Surrogate-model predictions

Q: What does surrogate HSE06 give for Lu on Hf's site next to interstitial K in HfO2 (Pca21) (remark: shallow levels aren't counted)?
A: The 0/-2 level relative to the VBM is 5.76 eV.